Note: every value here is a machine-learned estimate of the named method's result; none was calculated or measured. Some random noise has been added.

Estimated sequential binding energy (energy with which the preformed neutral cluster holds one further neutral interstitial) for a monovacancy with two In substituted in its first shell in Si (Fd-3m) after capturing one Ru atom in an interstitial position (ML-predicted HSE06): 2.5 eV.
In ML-predicted r2SCAN+rVV10, the relaxed work of adhesion associated with NiAl(110) on β-YF3-type YF3(010) with 10.8 atoms of Zr per square nanometre between them (remark: this method failed a lab check: a work of adhesion's change between two substrates) is 1.12 J/m².
The ML-predicted HSE06 functional places the complex binding energy (sum of the two neutral formation energies minus that of the neutral pair) for HfO2 (P21/c) with one S atom in place of a host O atom sitting right next to the Fe interstitial at 0.5 eV.
Using ML-predicted r2SCAN, we find that the interfacial segregation energy (energy at the preferred interface site, taking the semiconductor interior as zero) for an interface between Ru (hcp) and SiGe(110) containing Bi at a site normally held by Si (remark: an idealized interface) is -1.2 eV.
Question: For a single Au interstitial at the plane of contact between La and Ge(110) (remark: an idealized interface), what is the interfacial segregation energy in ML-predicted r2SCAN? Answer: -3.7 eV.
We report the ML-predicted r2SCAN+rVV10 work of separation (relaxed separated slabs minus the joined interface, per unit area, with the impurity on its preferred side) for Rh(111) on β-NaFeO2-type LiGaO2(010) with a sheet density of 1.0e15 Si atoms per cm² between them (remark: this method failed a lab check: a work of adhesion's change between two substrates) as about 1.13 J/m².
Result for an overlayer of Co(0001) on fluorite-type CaF2(111) with 11.8 atoms/nm² of B at the buried interface (remark: not checked against measurements), ML-predicted r2SCAN level, relaxed adhesion energy (work per area to split the interface, minimized over which surface keeps the impurity): 0.5 J/m².
Going by ML-predicted r2SCAN, the segregation energy (best interface site versus semiconductor bulk, negative values favour pile-up) for one vanadium atom in an interstitial position at the junction of CaSi (CrB type) and Ge(001) (remark: an idealized interface) should be -2.64 eV.
The ML-predicted HSE06 stepwise interstitial binding energy for vanadium at an interstitial site attached to a vacancy whose nearest neighbours include two Ga in silicon (remark: all defects neutral) is about 2.4 eV.
The pair binding energy (energy of the isolated neutral defects minus that of the neutral pair) for SiGe, ordered as zinc blende (the real alloy is random) containing Li occupying one Si site and Co at a site normally held by Si as nearest neighbours, according to ML-predicted HSE06, is 0.62 eV.
As for the Te_Si substitutional defect where LaTe meets SiGe(001) (remark: an idealized interface), the segregation energy per atom (most stable interface position minus a position inside the semiconductor) with ML-predicted r2SCAN comes out at -1.7 eV.
[ML-predicted r2SCAN] The solute segregation energy (energy with the dopant at its preferred interface site less that with it in the semiconductor) for the Zr interstitial at the interface of NiGa (CsCl type) on Si(111) (remark: an idealized interface) is -2.63 eV.
[ML-predicted r2SCAN] The energy of segregation (dopant at the optimal interface site minus dopant in the semiconductor) for Na at an interstitial site where W (bcc) meets Ge(111) (remark: an idealized interface) is -0.8 eV.
For tetragonal zirconia-type ZrO2(101) coated with Cd(0001), with 0.92 ML of B at the boundary (remark: this method failed a lab check: a work of adhesion's change between two substrates), the relaxed film-substrate work of separation expected from ML-predicted r2SCAN+rVV10 is about 0.9 J/m².
For the CuPd(110)/WO2(100) (tugarinovite structure) junction incorporating 0.83 ML of P (remark: this method has passed no lab check, and failed one on pairs that react), the separation energy per unit area (after relaxation, impurity kept on the side that minimizes the energy) at the ML-predicted r2SCAN+rVV10 level of theory is 1.5 J/m2.
The ML-predicted HSE06 prediction for the pair binding energy (neutral charge states, negative if unbound) of Cd occupying one Si site and Nb substituting for Ge side by side in SiGe (F-43m) is 0.86 eV.
